Machine-learning estimates, not calculations

We ran surrogate r²SCAN+rVV10 on P63/mmc Cd(10-10) on I4/mcm SrS2(112) (remark: this method failed a lab check: work of separation) and found that its ideal work of separation is 0.77 J/m^2. We ran surrogate r²SCAN+rVV10 on Ta5B6(010) (Cmmm)/Mo3Te4(10-11) (R-3) and found that its ideal work of separation is 1.47 J/m^2. When an Ag(001) coating on HfGeO4(112) (scheelite structure) is calculated with surrogate r²SCAN+rVV10 (remark: this method failed a lab check: a work of adhesion's change between two substrates), the ideal work of separation is 1.19 J/m^2. We ran surrogate r²SCAN+rVV10 on K2PdCl6(111) (Fm-3m)/Rb2PtCl6(111) (Fm-3m) and found that its ideal work of separation is 0.33 J/m^2. We ran surrogate r²SCAN+rVV10 on TaTe4(110) (P4/mcc)/LaTe(100) (Fm-3m) and found that its ideal work of separation is 1.06 J/m^2. When R-3m SrSn2As2(0001) on Cmcm HfGe2(021) is calculated with surrogate r²SCAN+rVV10, the ideal work of separation is 0.77 J/m^2. When a Pt(111) coating on Al-terminated Ta2AlC(0001) (211 MAX structure) is calculated with surrogate r²SCAN+rVV10 (remark: this method has passed no lab check, and failed one on pairs that react), the ideal work of separation is 5.08 J/m^2. When Cmcm Y3Ge4(001) on Pbam Ru5Si3(110) is calculated with surrogate r²SCAN+rVV10, the ideal work of separation is 3.65 J/m^2.